# Neural-network predictions for known or invented materials (not calculations)

[ML-DFT (r2SCAN)] SrGa2Si2 (space group Pnma), (001) surface: surface energy = 0.80 J/m2
[ML-r2SCAN+U] (100) orthorhombic KNa₂TlO₃ surface (space group Pnma, no. 62): surface energy = 0.56 J/m2
[ML-DFT (r2SCAN)] NbNiGe (space group Pnma), (001) surface: surface energy = 2.38 J/m2
[ML-DFT (r2SCAN)] (100) cubic ruthenium monosilicide surface (space group P2₁3, no. 198): surface energy = 2.26 J/m2
[ML-r2SCAN+rVV10] (001) triclinic Li₂GeTe₃Se₃ surface (space group P1, no. 1): surface energy = 0.23 J/m2
[ML-DFT (r2SCAN)] (100) tetragonal LiLaMo₂O₈ surface (space group I-4, no. 82): surface energy = 0.58 J/m2
[ML-r2SCAN+rVV10] (110) triclinic TlAgSe₂ surface (space group P-1, no. 2): surface energy = 0.33 J/m2
[ML-DFT (r2SCAN)] (100) cubic Mo₃Co surface (space group Pm-3n, no. 223): surface energy = 3.00 J/m2
[ML-DFT (r2SCAN)] (011) orthorhombic Y₂MnFe₂ surface (space group Immm, no. 71): surface energy = 1.35 J/m2
[ML-DFT (r2SCAN)] (110) monoclinic Mg₃WP₄ surface (space group C2/c, no. 15): surface energy = 0.71 J/m2
[ML-DFT (r2SCAN)] (101) tetragonal Ni₈Al surface (space group I4/mmm, no. 139): surface energy = 2.48 J/m2
[ML-r2SCAN+rVV10] Bi2SiSe4 (space group R-3m), (10-14) surface: surface energy = 0.35 J/m2
[ML-r2SCAN+rVV10] (103) tetragonal ZrCu₂In₂ surface (space group P4/nmm, no. 129): surface energy = 1.37 J/m2
[ML-DFT (r2SCAN)] (11-20) hexagonal Sr₂Rh₁₂Si₇ surface (space group P-6, no. 174): surface energy = 1.80 J/m2
[ML-DFT (r2SCAN)] V7Fe10Co3SiP16 (space group Fmmm), (001) surface: surface energy = 1.61 J/m2
[ML-DFT (r2SCAN)] (11-2) monoclinic KSnO₂(SO₄)·H₂O surface (space group P2₁/c, no. 14): surface energy = 0.45 J/m2
[ML-DFT (r2SCAN)] (100) triclinic Mn₃Fe₂Cr(PO₄)₆ surface (space group P1, no. 1): surface energy = 0.67 J/m2
[ML-r2SCAN+rVV10] LiBeAgP2 (space group Fdd2), (331) surface: surface energy = 0.77 J/m2
[ML-DFT (r2SCAN)] (10-12) hexagonal MgZnSi surface (space group P-6m2, no. 187): surface energy = 0.74 J/m2
[ML-r2SCAN+rVV10] (001) tetragonal Cs₂SrAu₂Bi₂ surface (space group I4₁/amd, no. 141): surface energy = 0.23 J/m2
[ML-DFT (PBEsol)] (20-1) monoclinic KDyP₄O₁₂ surface (space group C2/c, no. 15): surface energy = 0.51 J/m2
[ML-DFT (r2SCAN)] (310) tetragonal TiCuSn₄ surface (space group P4/mcc, no. 124): surface energy = 0.71 J/m2
[ML-r2SCAN+rVV10] (112) orthorhombic Bi₂Rh₂IrAuHg₂ surface (space group Pmmm, no. 47): surface energy = 0.94 J/m2
[ML-DFT (r2SCAN)] (001) monoclinic NiAsF₅ surface (space group P2₁/c, no. 14): surface energy = 0.21 J/m2
[ML-DFT (r2SCAN)] Ta11PdSi24 (space group C2), (21-1) surface: surface energy = 1.97 J/m2
[ML-DFT (r2SCAN)] YScCu4 (space group F-43m), (100) surface: surface energy = 1.44 J/m2
[ML-DFT (r2SCAN)] (112) orthorhombic Sr₂MgPt₂ surface (space group Immm, no. 71): surface energy = 0.76 J/m2
[ML-DFT (r2SCAN)] (10-1) monoclinic Ag₂HoYSe₄ surface (space group P2/m, no. 10): surface energy = 0.40 J/m2
[ML-DFT (r2SCAN)] SrSn4(PO4)6 (space group R-3), (01-18) surface: surface energy = 1.13 J/m2
[ML-DFT (r2SCAN)] BaTa2Y2O6 (space group P4/mmm), (001) surface: surface energy = 0.94 J/m2
[ML-DFT (r2SCAN)] Sc2InIr2 (space group P4/mbm), (100) surface: surface energy = 1.51 J/m2
[ML-r2SCAN+rVV10] SnSe2 (space group I4/mcm), (110) surface: surface energy = 0.28 J/m2